Estimates, from a fitted model

Columns: ML-estimated Debye temperature [kelvin]; ML-estimated melting temperature [K]
Y2ScIn = 248 1533
Tb3Al2C3 = 432 2023
YCo3.8Ni0.2B4 = 624 1825
Pb0.8Ca0.1S0.9O0.2 = 168 998
Mg1.028Mn0.964Ca0.006Fe0.0004Cr0.0016SiO4 = 636 1686
NbSiNi = 476 2049
NbAg3Se4 = 159 1089
Sc6FeS0.04Te1.96 = 292 1687
Ca3Cr2Si2.8Ge0.2O12 = 733 2137
Sr0.2Ca0.8PPd3 = 239 1464
Pd0.07Rh0.93 = 458 2008
La2IrRu9 = 267 1889
PrGa2Co = 277 1263
HfRu2 = 311 2343
cubic RhGa4 (space group Im-3m, cubic) = 318 884
Cd2Al2Se3Te2 = 187 1285